crystal, symmetry, system, theory, remark, result
KScTl3In3Se8, "Pmn2_1, no. 31", -, ML-r²SCAN and r²SCAN+rVV10, -, static dielectric constant κ 24.8
"CdS/In0.125Al0.875As0.25Sb0.75 heterojunction, strained to InAs0.0625P0.9375 (001)", -, -, ML-HSE06 + SOC, this method failed a lab check, conduction band offset E_c(second layer) − E_c(first layer) 0.96 eV
Cs2LiFeH6, "P-3m1, no. 164", "(10-16)-oriented surface, from the bulk band edges", ML-HSE06, -, VBM depth below vacuum 4.11 eV
Ta2O5, "C2/c, no. 15", (100)-oriented surface, "ML-BEEF-vdW, on RPBE's structures", -, BEEF-vdW oxygen adsorption energy E_ads 2.70 eV
"rhombohedral RbLuO2(10-14) deposited on SiC(100) [F-43m], coincidence cell 2", -, -, ML-r²SCAN+rVV10, this method failed a lab check, interfacial work of separation 1.86 J/m^2
amorphous Sb9Te80Se11 (at.%), -, -, ML-r²SCAN+rVV10, a learned potential made the glass, gravimetric density 5.70 g/cm3
Pb6Y2HfSn2Se13, "Cmm2, no. 35", -, ML-r²SCAN+rVV10, -, bulk modulus K 47.7 GPa
Mg2BeCdSi2S8, "P2_1/c, no. 14", (10-1)-oriented surface, ML-r2SCAN, -, VBM depth below vacuum 6.37 eV
Pd(111)/1L InSe junction, -, -, ML-r²SCAN+rVV10, -, unrelaxed work of separation W_sep 1.16 J/m^2
crystalline Mo3VN4 on amorphous Al2O3, -, -, ML-r2SCAN, a learned potential made the glass; this method failed a lab check, effective workfunction Φ_eff 3.75 eV
Mg2Er–GaN(000-1) interface, -, -, ML-r2SCAN, -, energy per unit interface area -0.90 J/m^2
Ti5TaC5, "P-4c2, no. 116", -, ML-r2SCAN, -, estimated bandgap 0.00 eV
monolayer SnS2 on Cd(10-10), -, -, ML-r²SCAN+rVV10, -, unrelaxed work of separation W_sep 0.50 J/m^2
Al, "I4/mmm, no. 139", Rh as a dilute alloying solute, ML-r2SCAN, -, ΔH_sol (elemental solute reference) -2.11 eV
ScIn24Al7N32, "P1, no. 1", -, ML-HSE06, -, estimated bandgap 1.62 eV
CrCoP2, "P2_1/m, no. 11", (100)-oriented surface, ML-r2SCAN, -, vacuum work function 5.08 eV